However they are worded, all statements below give machine-learned estimates of the named method's results, not calculations or measurements. Some random noise has been added.

For reference, the ML-predicted r2SCAN segregation energy (negative when the best interface site is more stable than a site inside the semiconductor) for a substitutional Al atom at an interface site in the Eu/Ge(001) stack (remark: an idealized interface) is -0.87 eV.
In this work, the segregation energy (minimum dopant energy over interface sites minus its energy within the semiconductor) for the C_i defect located at the SiGe(001)/TaC boundary (remark: an idealized interface) at the ML-predicted r2SCAN level is -2.8 eV.
The segregation energy (minimum dopant energy over interface sites minus its energy within the semiconductor) for interstitial C in the interfacial region of amorphous Al0.6Si0.4O1.7/Si(001) (remark: an idealized interface; a learned potential made the glass), according to ML-predicted r2SCAN, is -1.7 eV.
Here the bulk-to-interface transfer energy (dopant energy at the best interface site minus that in the semiconductor) for one Au atom in an interstitial position at the buried interface of Fe3Si-covered Si(111) (remark: an idealized interface) is given by ML-predicted r2SCAN as about -2.60 eV.
